Surrogate-model predictions

## monoclinic HfO2, interstitial Se diffusion, q = +2
estimated r2SCAN results
migration barrier: 2.6 eV

## wurtzite GaN, Hf–Ga complex (Hf_Ga–Ga_i)
surrogate HSE06 results
remark: shallow levels aren't counted
trap level E_t − E_v (+4/+2): 1.52 eV

## rutile GeO2, vacancy-assisted diffusion of substitutional Nb on Ge sites, q = -3
ML-predicted r2SCAN results
migration barrier: 3.27 eV

## molybdenite (MoS2) (P6_3/mmc), Ca–F complex (Ca_Mo–F_i)
ML-HSE06 results
pair binding energy for Ca_Mo^0 + F_i^-1 + h⁺ -> (Ca_Mo–F_i)^0 (energy released on pairing): 1.19 eV

## fluorite-type NiSi2, vacancy-assisted diffusion of substitutional Ru on Si sites
surrogate r2SCAN results
migration barrier: 2.17 eV

## α-SnO (P4/nmm), C–Fe complex (C_O–Fe_Sn)
ML-predicted HSE06 results
remark: shallow levels aren't counted
trap level E_t − E_v (+4/+1): 0.15 eV

## β-Si3N4, interstitial Bi diffusion, q = +3
ML-estimated r2SCAN results
migration barrier: 0.35 eV

## rutile SnO2 (P4_2/mnm), C–Ca complex (C_O–Ca_Sn)
ML-HSE06 results
pair binding energy for Fermi level in the middle of the gap (energy released on pairing): 4.64 eV

## tungstenite (WS2) (P6_3/mmc), Re–Y complex (Re_W–Y_W)
ML-estimated HSE06 results
remark: shallow levels aren't counted
trap level E_t − E_v (0/-1): 0.24 eV

## CaF2 (Fm-3m), Hf on Ca's site next to P on F's site
ML-estimated HSE06 results
pair binding energy for Hf_Ca^+2 + P_F^+4 -> (Hf_Ca–P_F)^+6 (energy released on pairing): -1.57 eV

## α-Al2O3, Cl–Na complex (Cl_O–Na_i)
ML-predicted HSE06 results
pair binding energy for Fermi level at the valence band maximum (energy released on pairing): -0.17 eV

## diamond (C), In–P complex (In_C–P_C)
surrogate HSE06 results
pair binding energy for In_C^0 + P_C^+1 -> (In_C–P_C)^+1 (energy released on pairing): -0.9 eV

## rutile TiO2 (P42/mnm), Li on Ti's site next to a vacancy of O
surrogate HSE06 results
remark: shallow levels aren't counted
trap level E_t − E_v (-1/-2): 3.3 eV

## diamond cubic Si, O interstitial complexed with the vanadium interstitial
estimated HSE06 results
remark: shallow levels aren't counted
trap level E_t − E_v (+1/0): 1.1 eV

## sinoite (Si2N2O), Mg–O complex (Mg_Si–O_N)
ML-predicted HSE06 results
pair binding energy for Mg_Si^0 + O_N^+1 -> (Mg_Si–O_N)^+1 (energy released on pairing): 1.55 eV

## ceria (CeO2), Sc–Zr complex (Sc_Ce–Zr_Ce)
ML-predicted HSE06 results
pair binding energy for neutral defects (energy released on pairing): 0.38 eV